Source of all values: a machine-learned model estimating the named method's output, not calculations or measurements. Some random noise has been added.

The relaxed separation energy per unit area obtained with estimated r2SCAN+rVV10 for Al₃Sc (111) on anti-CdI2-structured Ta₂C (0001) with 2.8 atoms/nm² of C where the two meet (remark: this method has passed no lab check, and failed one on pairs that react) is 3.89 J/m2.
Estimated r2SCAN+rVV10 | In (101) bonded to ZrO₂ (001) (tetragonal zirconia type) with 12.6 O atoms per square nanometre in between (remark: this method failed a lab check: a work of adhesion's change between two substrates) | relaxed adhesion energy (work per area to split the interface, minimized over which surface keeps the impurity) | 0.2 J/m2
Going by estimated r2SCAN+rVV10, the relaxed work of separation for the Re (0001)-on-monoclinic tungsten trioxide-structured WO₃ (010) interface carrying 1/2 ML of Cl (remark: this method failed a lab check: a work of adhesion's change between two substrates) should be about 0.29 J/m2.
With exchange and correlation described by estimated r2SCAN+rVV10, the relaxed work of separation (impurity left on the energetically preferred surface) for CuAu (101) bonded to cuprite-structured Cu₂O (111) with 12.9 atoms/nm² of Cl in between (remark: this method failed a lab check: a work of adhesion's change between two substrates) is about 1.57 J/m2.
Note that the estimated r2SCAN+rVV10 relaxed adhesion energy (work per area to split the interface, minimized over which surface keeps the impurity) for Ag (111)/rock salt-structured VN (001) with 0.42 ML of S between film and substrate (remark: this method has passed no lab check, and failed one on pairs that react) is 1.3 J/m2.
We consider a film of Al (111) on rutile-structured SnO₂ (110) with 7.0e14 atoms/cm² of Mn at the interface (remark: this method failed a lab check: a work of adhesion's change between two substrates), for which the estimated r2SCAN+rVV10 impurity-modified work of separation is 2.3 J/m2.
Turning to the Rh (111)-on-rock salt-structured MgO (110) interface carrying Al at 0.15 monolayer coverage (remark: not checked against measurements), the estimated r2SCAN meta-GGA relaxed separation work (lower of the values for leaving the impurity on the film or on the substrate) amounts to 2.37 J/m2.
Result for rutile-structured SnO₂ (110) covered first with 2.3e14 atoms/cm² of Cl and then with Rh (001) (remark: this method failed a lab check: a work of adhesion's change between two substrates), estimated r2SCAN+rVV10 level, separation energy per unit area (after relaxation, impurity kept on the side that minimizes the energy): 1.43 J/m2.
Estimated r2SCAN meta-GGA work of adhesion (energy per area to part the interface into relaxed surfaces, leaving the impurity where the energy is lower) for the Ag (001)/Ta-ended 211 MAX-structured Ta₂AlC (0001) junction incorporating Al at a dose of 3.1e14 cm^-2 (remark: not checked against measurements): 2.7 J/m2.
According to estimated r2SCAN meta-GGA, the relaxed work of adhesion for antifluorite-structured Li₂O (111) covered first with 7.4 atoms of Cl per square nanometre and then with Rh (111) (remark: not checked against measurements) equals 0.39 J/m2.
The estimated r2SCAN+rVV10 value of the relaxed separation work for Na (110) on rhombohedral perovskite-structured LaAlO₃ (101̄0) with 3.6 atoms/nm² of Mn trapped beneath the film (remark: this method failed a lab check: a work of adhesion's change between two substrates) is 0.7 J/m2.
Applied to the Ag (001)/rutile-structured IrO₂ (101) junction incorporating an amount of H equivalent to 0.83 ML (remark: not checked against measurements), estimated r2SCAN meta-GGA gives the relaxed work of separation as 0.9 J/m2.
Estimated r2SCAN meta-GGA | Ag (111) deposited over Cl at a coverage of 1 ML on ζ-Fe2N-structured W₂C (111) (remark: not checked against measurements) | work of separation | 1.2 J/m2
For a system consisting of TiAl (101) on anti-CdI2-structured Ta₂C (011̄2) with 0.25 ML of B trapped beneath the film (remark: this method has passed no lab check, and failed one on pairs that react), the estimated r2SCAN+rVV10 relaxed interfacial work of separation is 4.2 J/m2.
For reference, the estimated r2SCAN meta-GGA relaxed film-substrate work of separation for the Cu (111)-on-rock salt-structured HfN (001) interface carrying F at 7.8 atoms per nm² (remark: not checked against measurements) is about 0.56 J/m2.
The estimated r2SCAN+rVV10 functional places the relaxed interfacial work of separation for fluorite-structured CaF₂ (111) coated with Ti (0001), with Cl at 4.5 atoms per nm² at the boundary (remark: this method failed a lab check: a work of adhesion's change between two substrates) at 0.6 J/m2.
We report the estimated r2SCAN+rVV10 film-substrate work of separation (including relaxation, with the impurity remaining on the surface where it is more stable) for CrB-structured TaB (111) covered first with a sheet density of 9.0e14 B atoms per cm² and then with NiAl (110) (remark: this method has passed no lab check, and failed one on pairs that react) as about 3.45 J/m2.
Using estimated r2SCAN+rVV10, we find that the work of separation after relaxation for a layer of Cd (0001) on a substrate of molybdenum disilicide-structured MoSi₂ (110) with 3.8 atoms of S per square nanometre sandwiched between them (remark: this method has passed no lab check, and failed one on pairs that react) is about 0.79 J/m2.
